A fitted model's guesses for real and hypothetical materials

According to ML-r²SCAN, the interchange of one Cr atom and one Si atom in A15 trichromium silicide (charge: 0) has a defect formation energy E_form of a closely spaced antisite pair of 2.80 eV.